Neural-network predictions for known or invented materials

When the strontium zirconate/lead metastannate interface on a (001) Ba₀.₅Ca₀.₅Hf₀.₂₅Sn₀.₇₅O₃ substrate is calculated with an ML model of a dielectric-dependent hybrid+SOC (remark: this method failed a lab check), the VBM of SrZrO₃ relative to PbSnO₃ is -0.99 eV.

When Sr0.5Ca0.5Hf0.25Sn0.75O3/KTa0.75Sb0.25O3 on KTaO3(001) is calculated with an ML model of a dielectric-dependent hybrid+SOC (remark: this method failed a lab check), the VBM of Sr₀.₅Ca₀.₅Hf₀.₂₅Sn₀.₇₅O₃ relative to KTa₀.₇₅Sb₀.₂₅O₃ is -0.25 eV.

When the AgSb₀.₂₅Nb₀.₇₅O₃/Ag₀.₅K₀.₅NbO₃ interface on a (001) SrZr₀.₂₅Ti₀.₇₅O₃ substrate is calculated with an ML model of a dielectric-dependent hybrid+SOC (remark: this method failed a lab check), the VBM of AgNb₀.₇₅Sb₀.₂₅O₃ relative to K₀.₅Ag₀.₅NbO₃ is 0.11 eV.

We ran an ML model of a dielectric-dependent hybrid+SOC on AgNbO3/BaZr0.75Hf0.25O3 on BaSn0.5Ti0.5O3(001) (remark: this method failed a lab check) and found that its VBM of AgNbO₃ relative to BaZr₀.₇₅Hf₀.₂₅O₃ is 1.04 eV.

When the strontium titanate/strontium stannate interface on a (001) Ba₀.₅Sr₀.₅Zr₀.₅Ti₀.₅O₃ substrate is calculated with an ML model of a dielectric-dependent hybrid+SOC (remark: this method failed a lab check), the VBM of SrTiO₃ relative to SrSnO₃ is 1.05 eV.

When the β-Ga₁.₇₅In₀.₂₅O₃/β-Al₀.₇₅In₀.₅Ga₀.₇₅O₃ interface on a (001) β-Al₁.₂₅In₀.₂₅Ga₀.₅O₃ substrate is calculated with an ML model of a dielectric-dependent hybrid+SOC (remark: this method failed a lab check), the VBM of β-In₀.₂₅Ga₁.₇₅O₃ relative to β-Al₀.₇₅In₀.₅Ga₀.₇₅O₃ is -0.12 eV.

We ran an ML model of a dielectric-dependent hybrid+SOC on the Sr₀.₅Ba₀.₅TiO₃/potassium tantalate interface on a (001) LaAl₀.₅Ga₀.₅O₃ substrate (remark: this method failed a lab check) and found that its VBM of Ba₀.₅Sr₀.₅TiO₃ relative to KTaO₃ is 0.59 eV.

We ran an ML model of a dielectric-dependent hybrid+SOC on the silver niobate/K₀.₅Ag₀.₅Ta₀.₇₅Sb₀.₂₅O₃ interface on a (001) PbHf₀.₅Ti₀.₅O₃ substrate (remark: this method failed a lab check) and found that its VBM of AgNbO₃ relative to K₀.₅Ag₀.₅Ta₀.₇₅Sb₀.₂₅O₃ is 0.77 eV.